Estimated by a model fitted to DFT

Calculations on zirconium interstitial migration in SiC [F-43m] (3C, net charge 0) with ML-estimated HSE06 hybrid DFT yield a migration barrier of 1.88 eV.